Estimated by a model fitted to DFT

We ran estimated HSE on the (Ge_Zr + Cu_i) complex in monoclinic ZrO2 (#14) and found that its Eb ((Ge_Zr-Cu_i)^{3+} from Ge_Zr^{1+} + Cu_i^{2+}, energy cost of separating the pair) is 0.51 eV. We ran estimated HSE on the (Li_Al + Mn_Al) complex in aluminum nitride AlN (remark: shallow levels aren't counted) and found that its (1−/2−) CTL below the CBM is 3.18 eV. When the (Mn_Zn + S_O) complex in zinc oxide ZnO is calculated with surrogate HSE, the Eb ((Mn_Zn-S_O)^{2+} from Mn_Zn^{2+} + S_O^{0}, energy cost of separating the pair) is 0.38 eV. When the (Si_O + Zr_Si) complex in quartz (SiO2) (#154) is calculated with surrogate HSE, the Eb (EF at midgap, energy cost of separating the pair) is 0.41 eV. When the (In_Ti + Te_O) complex in rutile (TiO2) is calculated with ML-HSE, the Eb ((In_Ti-Te_O)^{5+} from In_Ti^{1-} + Te_O^{6+}, energy cost of separating the pair) is 0.56 eV. When the (Li_Sn + Ni_Sn) complex in tetragonal rutile SnO2 is calculated with ML-estimated HSE, the Eb ((Li_Sn-Ni_Sn)^{1+} from Li_Sn^{1+} + Ni_Sn^{0}, energy cost of separating the pair) is 1.26 eV. When Ca on Ga's site next to interstitial F in β-Ga2O3 (C2/m) is calculated with ML-estimated HSE (remark: shallow levels aren't counted), the (1−/2−) CTL above the VBM is 1.79 eV. When As on N's site next to Zn on Si's site in Si2N2O (Cmc21) is calculated with ML-HSE (remark: shallow levels aren't counted), the (1+/0) CTL above the VBM is 1.6 eV. We ran surrogate HSE on interstitial F next to interstitial K in diamond-cubic Ge (Fd-3m) and found that its Eb ((F_i-K_i)^{0} from F_i^{1-} + K_i^{1+}, energy cost of separating the pair) is 0.58 eV. When the (Mg_B + P_B) complex in B1 N1 (#216) is calculated with estimated HSE (remark: shallow levels aren't counted), the (1+/1−) CTL below the CBM is 0.91 eV. We ran estimated HSE on the (Hf_In + Re_In) complex in c-In2O3 and found that its Eb ((Hf_In-Re_In)^{5+} from Hf_In^{1+} + Re_In^{4+}, energy cost of separating the pair) is -1.31 eV. We ran surrogate HSE on the (Vac_Ge + C_i) complex in rutile GeO2 (#136) and found that its Eb ((Vac_Ge-C_i)^{0} from Vac_Ge^{2-} + C_i^{2+}, energy cost of separating the pair) is 6.36 eV.